Estimates, from a fitted model

# ML-estimated coefficient of thermal conductivity [W/(m K)]; ML-estimated linear thermal expansivity [10⁻⁶ K⁻¹]
Nb4GeTe4 is 1.21 11.9
Cd<sub>3</sub>Sn<sub>3</sub>MoP<sub>8</sub> is 2.18 8.9
Cu<sub>2</sub>BPSb<sub>2</sub>Ge is 3.96 9.5
Hf0.85Zr0.15Se2 is 3.87 13.0
ZnCS<sub>3</sub> is 1.66 15.8
Er<sub>3</sub>InS<sub>6</sub> [Cmc2<sub>1</sub>] is 1.58 10.8
AlSnSe<sub>3</sub> is 1.16 11.6
DyNaTe2 is 1.67 18.8